| crystal | space group | system | method | result |
|---|---|---|---|---|
| MgVCo2Sn2 | Cm | (111) surface | ML-DFT (r2SCAN) | γ<sub>surf</sub> 1.31 J/m2 |
| As | R-3m | dilute W solute | ML-r²SCAN+rVV10 | solution energy relative to the elemental solute 2.35 eV |